# Properties predicted by machine learning for real and hypothetical materials

formula  method  interfacial energy per unit area (γ$_{int}$) [J m-2]
TiPt$_{3}$/β-Ga$_{2}$O$_{3}$(100) Schottky junction  ML-r2SCAN  0.36
Pt$_{3}$Si/aluminum antimonide (110) Schottky junction  ML-r2SCAN  -0.49
Zr$_{2}$Cu/In$_{2}$AsP(110) Schottky junction  ML-r2SCAN  -1.24
nickel antimonide/diamond(111) Schottky junction  ML-r2SCAN  3.71
ditantalum silicide/c-BN(001) Schottky junction  ML-r2SCAN  4.13
RhSb/germanium(100) Schottky junction  ML-r2SCAN  0.63
tungsten digermanide/germanium(111) Schottky junction  ML-r2SCAN  1.21
tantalum diboride/Ga$_{2}$AsSb(001) Schottky junction  ML-r2SCAN  1.34
Ni2Ga3 on ZnTe(110)  ML-r2SCAN  1.17
zirconium carbide/CdZnTe$_{2}$(110) Schottky junction  ML-r2SCAN  0.71
YTe on InP(110)  ML-r2SCAN  -0.27
platinum digermanide/4H-SiC(000$\bar{1}$) Schottky junction  ML-r2SCAN  1.35